Source of all values: a machine-learned model estimating the named method's output, not calculations or measurements. Some random noise has been added.

If you need the bulk-to-interface transfer energy (dopant energy at the best interface site minus that in the semiconductor) for a substitutional N atom at the boundary between SiGe(110) and a film of Pt (remark: an idealized interface), ML-r2SCAN gives -1.5 eV.
Entry for the Os/Si(110) interface with substitutional As (remark: an idealized interface): ML-r2SCAN segregation energy (final minus initial energy as the dopant leaves the semiconductor interior for the best interface site) = -0.3 eV.
At the ML-HSE06 level, the neutral binding energy (referenced to the two isolated neutral defects, positive if pairing is favoured) for InP (F-43m) with an interstitial Li atom sitting right next to substitutional Cd on the In site is about 1.8 eV.
Density functional theory with ML-r2SCAN puts the relaxed work of separation for Pt3Sn(111) bonded to CaF2(111) (fluorite structure) with 7.9e14 atoms/cm² of S in between (remark: not checked against measurements) at 0.1 J/m².
We report the ML-r2SCAN segregation energy (negative when the best interface site is more stable than a site inside the semiconductor) for an interstitial Hf atom at the junction of Yb3Ge5 (AlB2 type with ordered vacancies) and Si(111) (remark: an idealized interface) as -1.0 eV.
